Machine-learning estimates, not calculations

## monoclinic ZrO<sub>2</sub>, magnesium–yttrium complex (Mg<sub>Zr</sub>–Y<sub>Zr</sub>)
ML-DFT-HSE06 results
remark: shallow levels aren't counted
(+/0) level relative to the valence band maximum: 0.62 eV

## sapphire (Al<sub>2</sub>O<sub>3</sub>), selenium–vacancy complex (Se<sub>O</sub>–V<sub>Al</sub>)
estimated DFT-HSE06 results
remark: shallow levels aren't counted
(2−/3−) level relative to the valence band maximum: 3.57 eV

## 4H-SiC (P6<sub>3</sub>mc), silicon-vacancy-assisted migration of silicon-site indium, -2 charge state
ML-predicted DFT-HSE06 results
migration barrier: 3.44 eV

## β-Ga<sub>2</sub>O<sub>3</sub> (C2/m), arsenic–molybdenum complex (As<sub>Ga</sub>–Mo<sub>Ga</sub>)
estimated DFT-HSE06 results
binding energy of the complex (As<sub>Ga</sub> (q = +1) + Mo<sub>Ga</sub> (q = +1) ⇌ (As<sub>Ga</sub>-Mo<sub>Ga</sub>) (q = +2), energy cost of separating the pair): -0.14 eV

## wurtzite ZnO (P6<sub>3</sub>mc), zinc-vacancy-assisted migration of zinc-site zirconium, neutral
ML-predicted DFT-r2SCAN results
migration barrier: 1.41 eV

## alpha-quartz SiO<sub>2</sub> (P3<sub>2</sub>21), oxygen monovacancy neighboring an interstitial vanadium atom
ML-predicted DFT-HSE06 results
remark: shallow levels aren't counted
(0/−) level relative to the valence band maximum: 6.74 eV

## ordered Hf<sub>0.5</sub>Zr<sub>0.5</sub>O<sub>2</sub> (Pc), aluminum–boron complex (Al<sub>Zr</sub>–B<sub>Zr</sub>), ordered alloy
surrogate DFT-HSE06 results
binding energy of the complex (Al<sub>Zr</sub> (q = 0) + B<sub>Zr</sub> (q = 0) ⇌ (Al<sub>Zr</sub>-B<sub>Zr</sub>) (q = 0), energy cost of separating the pair): 1.24 eV

## hexagonal La<sub>2</sub>O<sub>3</sub> (P-3m1), As<sub>i</sub> diffusion, +5 charge state
surrogate DFT-HSE06 results
migration barrier: 1.6 eV

## o-HfO<sub>2</sub> (Pca2<sub>1</sub>), tellurium–manganese complex (Te<sub>O</sub>–Mn<sub>i</sub>)
ML-DFT-HSE06 results
remark: shallow levels aren't counted
(0/−) level relative to the valence band maximum: 4.52 eV

## diamond cubic Si (Fd-3m), cobalt–lithium complex (Co<sub>i</sub>–Li<sub>i</sub>)
ML-estimated DFT-HSE06 results
binding energy of the complex (neutral pair from neutral constituents, energy cost of separating the pair): 0.27 eV

## zincblende GaAs, phosphorus–lithium complex (P<sub>Ga</sub>–Li<sub>i</sub>)
surrogate DFT-HSE06 results
remark: shallow levels aren't counted
(3+/+) level relative to the valence band maximum: 0.33 eV

## wurtzite GaN, fluorine–rhenium complex (F<sub>N</sub>–Re<sub>Ga</sub>)
ML-predicted DFT-HSE06 results
binding energy of the complex (F<sub>N</sub> (q = +2) + Re<sub>Ga</sub> (q = +1) ⇌ (F<sub>N</sub>-Re<sub>Ga</sub>) (q = +3), energy cost of separating the pair): -0.96 eV

## cubic In<sub>2</sub>O<sub>3</sub>, indium monovacancy neighboring an interstitial vanadium atom
ML-predicted DFT-HSE06 results
binding energy of the complex (V<sub>In</sub> (q = -3) + vanadium<sub>i</sub> (q = +3) ⇌ (V<sub>In</sub>-vanadium<sub>i</sub>) (q = 0), energy cost of separating the pair): 5.13 eV

## bixbyite Sc<sub>2</sub>O<sub>3</sub> (Ia-3), scandium-vacancy-assisted migration of scandium-site boron, -3 charge state
ML-predicted DFT-HSE06 results
migration barrier: 2.17 eV

## ordered crystalline ZnGaInO<sub>4</sub> (P2/m), Ti<sub>i</sub> diffusion, +3 charge state
ML-predicted DFT-r2SCAN results
migration barrier: 1.32 eV

## rhombohedral AlLaO<sub>3</sub> (R-3c), tantalum–vacancy complex (Ta<sub>Al</sub>–V<sub>Al</sub>)
surrogate DFT-HSE06 results
remark: shallow levels aren't counted
(2+/−) level relative to the valence band maximum: 0.84 eV